Estimates, from a fitted model

Columns: ML-estimated enthalpy of formation [eV/atom]; ML-estimated Debye temperature θ_D [K]; ML-estimated thermal conductivity [W/(m K)]; ML-estimated highest Raman-active frequency [THz]; ML-estimated average volume per atom [Å³]
gadolinium boride (GdB2) = -0.66, 559, 30, 19, 12.44
Sn2O2.76Cl0.24 = -1.7, 266, 2.5, 22, 17.16
magnesium vanadium silicide (Mg2VSi) = -0.21, 480, 5.6, 11, 17.16
indium rhodium oxide (InRhO3) = -1.4, 427, 8, 19, 11.08
calcium lanthanum chromium fluoride (Ca2La3Cr2F19) = -3.9, 372, 1.3, 18, 13.25
Al3Au2 = -0.40, 286, 51, 9.0, 17.57
intermetallic Sr2Ce3Ga9 = -0.65, 272, 5.6, 6.6, 23.7
lithium calcium oxide (Li2CaO2) = -2.6, 720, 12, 16, 10.67
scandium iodide (ScI3) = -1.4, 134, 1.2, 7.4, 38.3
orthorhombic Na2SeS4 (Fddd) = -0.61, 221, 1.2, 13, 24.2
intermetallic MnAl2Cu = -0.23, 467, 23, 10, 13.47
orthorhombic samarium cobalt nickel oxide (SmCo0.92Ni0.08O2.982) (Pnma) = -2.6, 462, 3.8, 20, 10.68
zirconium boride (Zr23B6) = -0.36, 332, 15, 15, 19.47
Hf2Ag3 (P4/nmm) = -0.10, 263, 31, 5.5, 18.64
CsPb2Br4.6Cl0.4 = -1.3, 112, 0.27, 5.2, 33.8
nickel bromide (NiBr4) = -0.41, 147, 1.6, 8.6, 27.1